Machine-learning estimates, not calculations

{"compound": "RbLuSe2(11-20) covered by hafnium nitride (100)", "method": "ML-r2SCAN+rVV10", "remark": "this method failed a lab check: work of separation", "work per unit area to separate the interface into two free surfaces [J/m²]": 0.78}